Values estimated by a neural network for materials that may not exist (not calculations).

According to ML-r²SCAN with HSE06's shift, non-crystalline SiBYON (23.2 at.% Si, 8.8 at.% B, 6.1 at.% Y, 48.3 at.% O and 13.6 at.% N) (remark: a learned potential made the glass; this method failed a lab check) has a predicted optical gap E_opt from Tauc extrapolation of 5.37 eV.
At the ML-r²SCAN with HSE06's shift level, non-crystalline ZrBaON (21.7 at.% Zr, 19.2 at.% Ba, 52 at.% O and 7.1 at.% N) (remark: a learned potential made the glass; this method failed a lab check) shows a predicted optical gap E_opt from Tauc extrapolation of 3.86 eV.
According to ML-r²SCAN with HSE06's shift, non-crystalline titanium germanium scandium tantalum oxide (Ge/(Ti+Ge+Sc+Ta) = 0.34, Sc/(Ti+Ge+Sc+Ta) = 0.16, Ta/(Ti+Ge+Sc+Ta) = 0.1) (remark: a learned potential made the glass; this method failed a lab check) has a predicted optical gap E_opt from Tauc extrapolation of 4.40 eV.
According to ML-r²SCAN with HSE06's shift, amorphous Hf67Lu19Si14 oxynitride with 50% N (remark: a learned potential made the glass; this method failed a lab check) has a predicted optical gap E_opt from Tauc extrapolation of 3.43 eV.